Machine-learning estimates, not calculations

Q: What does surrogate HSE give for Be on Ga's site next to Mn on Ga's site in zinc-blende GaSb (F-43m) (remark: shallow levels aren't counted)?
A: The transition level above valence band (-1/-2) is 0.38 eV.

Task: estimate the ML-HSE result for Nb_Si–Sn_C in 4H-SiC (remark: shallow levels aren't counted).
Answer: transition level above valence band (+2/+1) 0.31 eV

Task: estimate the surrogate HSE result for Y on Al's site next to interstitial Co in α-Al2O3 (R-3c) (remark: shallow levels aren't counted).
Answer: transition level above valence band (+3/+2) 1.02 eV

Task: estimate the estimated HSE result for Fe on Si's site next to La on Si's site in beta-Si3N4 (P63/m) (remark: shallow levels aren't counted).
Answer: transition level above valence band (-1/-2) 2.24 eV

Task: estimate the ML-estimated HSE result for Be_Al–N_i in wurtzite AlN (#186) (remark: shallow levels aren't counted).
Answer: transition level above valence band (+1/0) 1.36 eV

Task: estimate the ML-HSE result for C_Mg–Y_Mg in periclase (MgO) (remark: shallow levels aren't counted).
Answer: transition level above valence band (-3/-4) 6.3 eV

Task: estimate the ML-HSE result for O_N–W_Ga in hexagonal GaN (remark: shallow levels aren't counted).
Answer: transition level above valence band (+1/0) 2.96 eV

Q: What does ML-estimated HSE give for Ta_Hf–Zn_Hf in ordered Hf0.5Zr0.5O2 (#7) (ordered mixed crystal) (remark: shallow levels aren't counted)?
A: The transition level above valence band (+3/+2) is 0.28 eV.

Q: What does surrogate HSE give for Hf_La–Re_La in hexagonal La2O3 (#164) (remark: shallow levels aren't counted)?
A: The transition level above valence band (+1/0) is 4.36 eV.

Task: estimate the ML-predicted HSE result for Br on As's site next to Sc on Ga's site in zinc-blende GaAs (F-43m) (remark: shallow levels aren't counted).
Answer: transition level above valence band (+2/0) 1 eV

Task: estimate the surrogate HSE result for O_Ge–V_Si in zinc-blende Si0.5Ge0.5 (#216) (ordered mixed crystal) (remark: shallow levels aren't counted).
Answer: transition level above valence band (+1/0) 0.14 eV

Q: What does ML-predicted HSE give for F_O–Cu_i in beta-Ga2O3 (#12) (remark: shallow levels aren't counted)?
A: The transition level above valence band (+3/+2) is 1.46 eV.

Task: estimate the surrogate HSE result for Ca on Y's site next to interstitial F in cubic Y2O3 (Ia-3) (remark: shallow levels aren't counted).
Answer: transition level above valence band (-1/-2) 1.65 eV

Q: What does surrogate HSE give for Lu_B–Si_N in h-BN (remark: shallow levels aren't counted)?
A: The transition level above valence band (+3/+2) is 0.86 eV.

Task: estimate the ML-estimated HSE result for Ga_Zr–Fe_i in ZrSiO4 (#141) (remark: shallow levels aren't counted).
Answer: transition level above valence band (+1/0) 3.09 eV

Task: estimate the estimated HSE result for Be on Sn's site next to In on Sn's site in rutile SnO2 (P42/mnm) (remark: shallow levels aren't counted).
Answer: transition level above valence band (-2/-3) 2.06 eV